Surrogate-model predictions

Compound & Space group & System & Method & Remark & Result \\
\hline
magnesium oxide & - & nearest-neighbor Cu$_{i}$–B$_{Mg}$ pair & estimated DFT-HSE06 & shallow levels aren't counted & transition level above valence band (+3/+2) 1.96 eV \\
beta-silicon nitride & P6$_{3}$/m & nearest-neighbor Si$_{i}$–Sn$_{Si}$ pair & ML-DFT-HSE06 & shallow levels aren't counted & transition level above valence band (-2/-4) 5.69 eV \\
alpha-calcium fluoride & - & nearest-neighbor V$_{F}$–Zr$_{Ca}$ pair & ML-predicted DFT-HSE06 & shallow levels aren't counted & transition level above valence band (-1/-2) 9.21 eV \\
hexagonal lanthanum oxide & P$\bar{3}$m1 & nearest-neighbor Si$_{La}$–B$_{La}$ pair & ML-predicted DFT-HSE06 & shallow levels aren't counted & transition level above valence band (-1/-3) 4.68 eV \\